Neural-network predictions for possibly hypothetical materials.

ML-r²SCAN+rVV10 gives Y3In3AsPSe12 (P-1) (calculated at 300 K) a median mean free path (MFP) of heat-conducting phonons of 17.3 nm.
ML-r2SCAN meta-GGA gives CaLaH3F2 (P-4m2) (calculated at 300 K) a median mean free path (MFP) of heat-conducting phonons of 27.0 nm.
ML-r²SCAN+rVV10 gives Ba4HfB2Te4S5 (Cccm) (calculated at 300 K) a median mean free path (MFP) of heat-conducting phonons of 20.6 nm.
ML-r²SCAN+U predicts that Li2FeF5 (C2/c) (calculated at 300 K) has a median mean free path (MFP) of heat-conducting phonons of 7.2 nm.
ML-r²SCAN+rVV10 gives Fr3Gd2Br9 (R-3c) (at 300 K) a median mean free path (MFP) of heat-conducting phonons of 5.2 nm.
ML-r²SCAN+U predicts that K3Ta3FeO7 (Pbcn) (calculated at 300 K) has a median mean free path (MFP) of heat-conducting phonons of 28.4 nm.
ML-r2SCAN meta-GGA gives K9LiSn2Ge2Te2O19 (P3) (at 300 K) a median mean free path (MFP) of heat-conducting phonons of 14.4 nm.
ML-r²SCAN+U+rVV10 gives RbNiI3 (P6_3/mmc) (calculated at 300 K) a median mean free path (MFP) of heat-conducting phonons of 3.7 nm.
ML-r2SCAN meta-GGA predicts that SrMg2Ta2O8 (R-3) (calculated at 300 K) has a median mean free path (MFP) of heat-conducting phonons of 20.0 nm.
ML-r²SCAN+U gives BaMo2O6 (C2/m) (calculated at 300 K) a median mean free path (MFP) of heat-conducting phonons of 10.1 nm.
ML-r2SCAN meta-GGA gives Tb4Ir3RuO14 (C2/c) (at 300 K) a median mean free path (MFP) of heat-conducting phonons of 69 nm.
ML-r2SCAN meta-GGA predicts that CeMgTeO6 (P-1) (at 300 K) has a median mean free path (MFP) of heat-conducting phonons of 34.6 nm.